Within ML-r²SCAN+rVV10, melt-quenched amorphous Sn7P34Se59 (remark: a learned potential made the glass) is found to have an energy of formation of -0.06 eV/atom.
Within ML-r²SCAN+rVV10, BaCr5Bi2O16 (barium chromium bismuth oxide) (Cm, No. 8) is found to have an effective mass of holes of 10.1 m_e.